Surrogate-model predictions

Task: estimate the ML-r2SCAN with HSE06's shift result for melt-quenched amorphous Ge39Sb11Te43Se7 (remark: a learned potential made the glass; this method failed a lab check).
Answer: predicted Tauc gap 0.4 eV

Q: What does ML-hybrid DFT (HSE06) give for a (010)-oriented surface of MoO(CaO4) in Cc, No. 9 (from the bulk band edges)?
A: The ionization potential is 8.2 eV.

Q: What does ML-DFT (r2SCAN) give for LaSc2Cu9 intermetallic in P63/mmc, No. 194?
A: The plasma frequency is 3.5 eV.

Q: What does ML-r2SCAN+rVV10 give for antimony dissolved at low concentration in Ti in P63/mmc, No. 194?
A: The heat of solution from its element is -1.3 eV.

Q: What does ML-r2SCAN+rVV10 give for Fm-3m MgS(100) on Imma Zn2SnO4(001) [spinel (100)], fit 2 (remark: this method failed a lab check)?
A: The work of separation is 1.2 J/m².

Task: estimate the ML-DFT (r2SCAN) result for Cu3P (copper phosphide) in P63cm, No. 185.
Answer: formation energy -0.1 eV per atom

Q: What does ML-r2SCAN with HSE06 band edges give for a native oxygen interstitial in CsGdO2 (cesium gadolinium oxide) in R-3m, No. 166 (remark: further charges may be stable)?
A: The transition level above valence band (0/-1) is 2.5 eV.

Task: estimate the ML-r2SCAN+rVV10 result for a (001)-oriented surface of Fr2K5Ag4IBr10 in I4/mmm, No. 139.
Answer: ionization potential 4.8 eV

Q: What does ML-r2SCAN+rVV10 give for Y2MgZnGe3O11 in C2/c, No. 15?
A: The formation energy is -2.6 eV per atom.

Task: estimate the ML-DFT (r2SCAN) result for InRh3Te5 (indium rhodium telluride) in P2/m, No. 10.
Answer: shear modulus 47 GPa

Q: What does ML-hybrid DFT (HSE06) give for amorphous As13Ge9S48Se30 (remark: a learned potential made the glass)?
A: The predicted gap without tail states is 2.7 eV.

Task: estimate the ML-r2SCAN+rVV10 result for amorphous Si57Sb19La15W9 oxide (remark: a learned potential made the glass).
Answer: density 4.0 g/cm³

Task: estimate the ML-r2SCAN+U result for LiTiSi2O6 in C2/c.
Answer: shear modulus 66 GPa

Task: estimate the ML-r2SCAN+rVV10 result for K2PdBr4Cl2 in C2/m, No. 12.
Answer: hole mass 1.2 m_e

Q: What does ML-DFT (r2SCAN) give for the (132) surface of CaZnH4 in Cmc21?
A: The ionization potential is 5.6 eV.

Task: estimate the ML-HSE06 on a learned potential's paths result for molybdenum diffusing interstitially in Mn2MoO5 (manganese molybdenum oxide) in I41/amd, No. 141 (ion charge: 2, path: the easiest).
Answer: migration barrier 1.0 eV